Estimates for ideal, clean interfaces

Compound & Theory & Remark & Result \\
\hline
orthorhombic Pd$_3$Te$_2$(110)/cubic Co$_2$MnSi(111) junction & ML-predicted r2SCAN+rVV10 & - & work of separation per unit area 3.18 J m⁻² \\
hexagonal TiB$_2$(0001)/cubic TaIr$_3$(111) junction & ML-predicted r2SCAN+rVV10 & - & work of separation per unit area 6.06 J m⁻² \\
orthorhombic Ru$_2$Si(001)/cubic Co$_2$MnGa(100) junction & ML-predicted r2SCAN+rVV10 & - & work of separation per unit area 4.61 J m⁻² \\
P-Ti$_3$AlC(100)/cubic BaSe(100) junction & ML-predicted r2SCAN+rVV10 & this method failed a lab check: work of separation & work of separation per unit area 0.89 J m⁻² \\
rhombohedral RbLuS$_2$(0001)/hexagonal ZnS(0001)A junction & ML-predicted r2SCAN+rVV10 & - & work of separation per unit area 0.24 J m⁻² \\
Fm-3m YSb(100) on I4/mmm WSi2(001) & ML-predicted r2SCAN+rVV10 & - & work of separation per unit area 1.71 J m⁻² \\
tetragonal TiAl$_3$(001)/B2 LiTl(110) junction & ML-predicted r2SCAN+rVV10 & - & work of separation per unit area 1.96 J m⁻² \\
trigonal BaMg$_2$P$_2$(0001)/trigonal HfS$_2$(0001) junction & ML-predicted r2SCAN+rVV10 & - & work of separation per unit area 0.56 J m⁻² \\
Sb(0001) on Ti$_2$N(110) & ML-predicted r2SCAN+rVV10 & this method has passed no lab check, and failed one on pairs that react & interface separation energy 2.28 J m⁻² \\
rutile-type IrO$_2$(101)/tetragonal Mo$_2$N(100) junction & ML-predicted r2SCAN+rVV10 & - & work of separation per unit area 3.46 J m⁻² \\
full-Heusler Co$_2$MnSn(111)/cubic RuAl(110) junction & ML-predicted r2SCAN+rVV10 & - & work of separation per unit area 4.23 J m⁻² \\
tetragonal TaMoN(001)/L12 Ni$_3$Si(100) junction & ML-predicted r2SCAN+rVV10 & - & work of separation per unit area 3.1 J m⁻² \\
α-Ti$_3$AlC$_2$(0001)/cubic YIr$_2$(100) junction & ML-predicted r2SCAN+rVV10 & - & work of separation per unit area 4.5 J m⁻² \\
Zn(0001) on SnO$_2$(110) & ML-predicted r2SCAN+rVV10 & this method failed a lab check: a work of adhesion's change between two substrates & interface separation energy 1.25 J m⁻² \\
tetragonal NbP(001)/tetragonal YB$_4$(001) junction & ML-predicted r2SCAN+rVV10 & - & work of separation per unit area 4.22 J m⁻² \\
cubic LaTe(100)/half-Heusler YNiSb(100) junction & ML-predicted r2SCAN+rVV10 & this method failed a lab check: work of separation & work of separation per unit area 1.85 J m⁻² \\
orthorhombic Sc$_2$Se$_3$(001)/trigonal SnSe$_2$(0001) junction & ML-predicted r2SCAN+rVV10 & - & work of separation per unit area 0.31 J m⁻² \\
face-centered cubic Au(110)/cubic HfPdSn(110) junction & ML-predicted r2SCAN+rVV10 & this method failed a lab check: work of separation & work of separation per unit area 2.8 J m⁻² \\
Pb(111) on TiN(001) & ML-predicted r2SCAN+rVV10 & this method has passed no lab check, and failed one on pairs that react & interface separation energy 0.89 J m⁻² \\
face-centered cubic Pd(110)/tetragonal BaSe$_3$(100) junction & ML-predicted r2SCAN+rVV10 & this method failed a lab check: work of separation & work of separation per unit area 2.33 J m⁻² \\
I41/amd TiO2(112) on P4/nmm LaCuOS(001) & ML-predicted r2SCAN+rVV10 & - & work of separation per unit area 0.8 J m⁻² \\
cubic Cu$_3$Au(111)/trigonal CaMg$_2$N$_2$(0001) junction & ML-predicted r2SCAN+rVV10 & this method failed a lab check: work of separation & work of separation per unit area 1.38 J m⁻² \\
cubic Y$_2$Ti$_2$O$_7$(110)/orthorhombic Y$_3$TaO$_7$(100) junction & ML-predicted r2SCAN+rVV10 & - & work of separation per unit area 2.48 J m⁻² \\
3C-Ag(100)/rutile-type IrO$_2$(100) junction & ML-predicted r2SCAN+rVV10 & - & work of separation per unit area 1.56 J m⁻² \\
orthorhombic RuAs$_2$(010)/half-Heusler ZrCoBi(110) junction & ML-predicted r2SCAN+rVV10 & - & work of separation per unit area 1.93 J m⁻² \\
Pm-3m RuAl(111) on P63mc ZnS(0001)B & ML-predicted r2SCAN+rVV10 & this method failed a lab check: work of separation & work of separation per unit area 2.32 J m⁻² \\
MAX-phase V$_2$GaC(0001)/orthorhombic Ca$_2$SnO$_4$(010) junction & ML-predicted r2SCAN+rVV10 & this method failed a lab check: work of separation & work of separation per unit area 4.16 J m⁻² \\
hexagonal YCu$_5$(11-21)/hexagonal Re(10-11) junction & ML-predicted r2SCAN+rVV10 & - & work of separation per unit area 3.91 J m⁻² \\
P-Ti$_3$AlC(100)/trigonal Ac$_2$O$_3$(0001) junction & ML-predicted r2SCAN+rVV10 & this method failed a lab check: work of separation & work of separation per unit area 1.48 J m⁻² \\
cubic CsF(100)/orthorhombic SrSnO$_3$(010) junction & ML-predicted r2SCAN+rVV10 & - & work of separation per unit area 1.48 J m⁻² \\
3C-Ag(111)/orthorhombic CoGe$_2$(201) junction & ML-predicted r2SCAN+rVV10 & - & work of separation per unit area 1.86 J m⁻² \\
yellow TlI(010)/orthorhombic MgGeN$_2$(100) junction & ML-predicted r2SCAN+rVV10 & - & work of separation per unit area 0.83 J m⁻² \\